| Crystal | Symmetry | Functional | Direct-transition absorption coefficient α(589 nm) [per μm] |
|---|---|---|---|
| Li2HfPaSeBr8 | P-31c | ML-r²SCAN+rVV10 shifted to the HSE06 gap | 0 |
| K2(OH)Br | P2_1/m | ML-r²SCAN+rVV10 shifted to the HSE06 gap | 0 |
| MnThSi2O7 | R-3m | ML-r²SCAN shifted to the HSE06 gap | 0 |
| Ba4BiPI2 | P2/m | ML-r²SCAN shifted to the HSE06 gap + SOC | 12 |
| TiGeO4 | I41/a | ML-r²SCAN shifted to the HSE06 gap | 0 |
| ordered Ba0.75Ca0.25Se | Cmmm | ML-r²SCAN+rVV10 shifted to the HSE06 gap | 0 |
| YSiO | R-3m | ML-r²SCAN shifted to the HSE06 gap | 3 |
| RbYP2Te6 | P-1 | ML-r²SCAN+rVV10 shifted to the HSE06 gap | 9 |
| KBaIF2 | Cmcm | ML-r²SCAN shifted to the HSE06 gap + SOC | 0 |
| C22H28I4Hf4O2CuS2 | P-1 | ML-r²SCAN+rVV10 shifted to the HSE06 gap | 0 |
| ordered Cs0.5K0.0625Rb0.4375H | R-3m | ML-r²SCAN+rVV10 shifted to the HSE06 gap | 0 |
| Sc2BaSe4 | I-42d | ML-r²SCAN shifted to the HSE06 gap | 0 |